Sr5V3O12Cl (P63/m) by ML-r²SCAN → static dielectric constant 10.3
C₁₆H₃₂N₆NiO₁₄ (P1̄, triclinic) by ML-r2SCANh → static dielectric constant 4.18
Y₂Mo₂O₇ (I4₁/a, tetragonal) by ML-r2SCAN+U, with HSE06's ε∞ → static dielectric constant 27.6
PbZr₃₁O₆₄ (P4̄2m, tetragonal) by ML-r²SCAN → static dielectric constant 43.2
Hg₃W₂O₉ (P2₁/m, monoclinic) by ML-HSE06 → static dielectric constant 8.1
Rb₂LiSc₃In₂S₉ (C2/c, monoclinic) by ML-r²SCAN → static dielectric constant 16.5
CsNaMnAs2O6 (P21/c) by ML-r2SCAN and HSE06 → static dielectric constant 7.2
Mn₃Nb₂O₈ (Cmce, orthorhombic) by ML-r2SCAN+U and HSE06 → static dielectric constant 11.4
Cu₂MnNb₂O₈ (C2/m, monoclinic) by ML-r2SCAN+U, with HSE06's ε∞ → static dielectric constant 18.0
Pb₂Fe₂O₅ (Pbcn, orthorhombic) by ML-r²SCAN → static dielectric constant 22.5
Ti3W4O18 (P-31m) by ML-r²SCAN → static dielectric constant 23.4
CaYAgS₃ (Cmcm, orthorhombic) by ML-r²SCAN → static dielectric constant 19.2
Li₃Ta₃OS₂F₁₂ (Cc, monoclinic) by ML-r2SCANh → static dielectric constant 6.15
Na3ZnAlSi2O8 (P21212) by ML-r²SCAN → static dielectric constant 5.68
NaLa₃CrSe₃N₃ (P2₁, monoclinic) by ML-r²SCAN → static dielectric constant 19.6
Li₂MgMn₅Ge₂Se₁₁ (P1, triclinic) by ML-r²SCAN → static dielectric constant 9.3
In2WN4 (P4122) by ML-r²SCAN → static dielectric constant 40.9
BaY2Hf4S12 (C2/m) by ML-r²SCAN → static dielectric constant 18.4
Sr2GePb2ClF11 (P4/nmm) by ML-r²SCAN → static dielectric constant 15.9
CsScMgSe₃ (Cmcm, orthorhombic) by ML-r2SCAN and r2SCAN+rVV10 → static dielectric constant 12.1
SrLaSiTaO₄N₂ (Pc, monoclinic) by ML-HSE06 → static dielectric constant 34.3
Ba₃AlO₄F (I4̄2m, tetragonal) by ML-r²SCAN → static dielectric constant 21.0
CaH₄C₄O₆ (C222₁, orthorhombic) by ML-r²SCAN → static dielectric constant 5.65
Ra2HoBiO6 (Fm-3m) by ML-HSEsol → static dielectric constant 23.0
SrSnV2O8 (C2/m) by ML-r²SCAN → static dielectric constant 9.9
NbVTeO₇ (P2₁/c, monoclinic) by ML-r2SCAN+U+rVV10 → static dielectric constant 33.3
Dy3CuBWO10 (C2221) by ML-r2SCAN+U, with HSE06's ε∞ → static dielectric constant 16.5
LuFeO3 (Pnma) by ML-r²SCAN → static dielectric constant 26.1
AgCuZnSiS₄ (Pc, monoclinic) by ML-r²SCAN → static dielectric constant 8.6
Ag₆Br₅Cl (P3m1, trigonal) by ML-HSEsol → static dielectric constant 6.46
Sr₂ZrGeS₅ (Cmc2₁, orthorhombic) by ML-r2SCAN0 → static dielectric constant 21.8
Cd₂CoSi₇C₇O₃₂ (P1̄, triclinic) by ML-HSE06 → static dielectric constant 5.39